Task: estimate the ML-DFT-r2SCAN result for Mg2InGe3P3Rh6 (space group I4mm, no. 107).
Answer: heat of formation -0.58 eV atom⁻¹

Q: What does ML-DFT-r2SCAN give for Al and Cd on each other's sites in ScAlCd (space group Pnma) (charge: 0)?
A: The E_f (close antisite pair) is 0.19 eV.

Task: estimate the ML-r2SCAN with HSE06 band edges result for a ZrNi/gallium phosphide (110) stack (remark: this method failed a lab check).
Answer: n-type barrier height 1.11 eV

Task: estimate the ML-DFT-r2SCAN result for Pd2Cu2As (space group C2/c, no. 15).
Answer: ħω_p 4.36 eV

Q: What does ML-HSE06 + spin-orbit coupling give for the interface of ZnxMg1−xS (x = 0.0625) with InAs1−xPx (x = 0.9375) grown on GaAs(001) (remark: this method failed a lab check)?
A: The valence-band offset (Zn0.0625Mg0.9375S minus InAs0.0625P0.9375) is -2.17 eV.

Task: estimate the ML-DFT-r2SCAN result for Mn2Pd9Y (space group P4/mmm).
Answer: heat of formation -0.53 eV atom⁻¹

Q: What does ML-r2SCAN+rVV10 give for Ge5SnBrClSe3S (space group P2_1/c, no. 14)?
A: The effective mass of electrons is 0.43 m_e.

Q: What does ML-DFT-HSE06 give for the Y vacancy in Si8H4F3Y (space group P2_1/c, no. 14) (remark: further charges may be stable)?
A: The (0/+1) defect level above the top of the valence band is 0.45 eV.

Task: estimate the ML-DFT-r2SCAN result for Rb2Sr(CO3)2 (space group R-3m, no. 166).
Answer: mh 2.94 m_e

Task: estimate the ML-DFT-r2SCAN result for Sc4CCl5 (space group C2/m, no. 12).
Answer: modulus of rigidity 28.9 GPa

Q: What does ML-DFT-r2SCAN give for AcBi6AuO11 (space group C2, no. 5)?
A: The heat of formation is -1.47 eV atom⁻¹.

Q: What does ML-G0W0 with spin-orbit coupling give for Tl2SiS3 (space group P-1, no. 2)?
A: The estimated energy band gap is 3.04 eV.

Task: estimate the ML-DFT-r2SCAN result for a (100)-oriented surface of RbY2CuSe4 (space group Cmcm, no. 63) (from the bulk band edges).
Answer: VBM depth below vacuum 4.36 eV

Task: estimate the ML-r2SCAN+rVV10 result for Al2SnF8 (space group C2/m, no. 12).
Answer: effective mass of electrons 1.07 m_e

Task: estimate the ML-r2SCAN+rVV10 result for a (010)-oriented surface of CdGa2Se4 (space group Pc, no. 7).
Answer: VBM depth below vacuum 6.05 eV

Q: What does ML-r2SCAN+U give for NiCeF6 (space group R-3, no. 148)?
A: The modulus of rigidity is 22.6 GPa.

Task: estimate the ML-r2SCAN+rVV10 result for lead(001) deposited on lanthanum scandate (010) (remark: this method failed a lab check).
Answer: W_sep 0.94 J m-2

Task: estimate the ML model of an optimally tuned hybrid with spin-orbit coupling result for ordered ZnSn0.5Si0.5P2 (space group I-4, no. 82).
Answer: estimated energy band gap 2.00 eV

Task: estimate the ML-r2SCAN+rVV10 with HSE06 band edges result for the Ca vacancy in CaVBi (space group P6_3mc, no. 186) (in the growth limit that most favours this defect) (remark: further charges may be stable).
Answer: defect formation energy at mid-gap 0.54 eV

Q: What does ML-DFT-r2SCAN give for Fe5Cu10O18 (space group R3m, no. 160)?
A: The resistivity ρ at 300 K is 91 micro-ohm cm.

Q: What does ML-r2SCAN+rVV10 give for amorphous N64Zr19Te17 oxide (remark: a learned potential made the glass)?
A: The mass density is 4.18 g/cm³.

Task: estimate the ML-r2SCAN+rVV10 with HSE06 band edges result for P63/mmc MoS2(0001) on P41212 SO2(110).
Answer: valence-band offset (MoS2 minus SO2) 2.06 eV

Task: estimate the ML-DFT-r2SCAN result for Li3VS4 (space group P-43n).
Answer: heat of formation -1.27 eV atom⁻¹

Q: What does ML-DFT-r2SCAN give for V12RhPt3 (space group Cmmm, no. 65)?
A: The estimated energy band gap is 0.00 eV.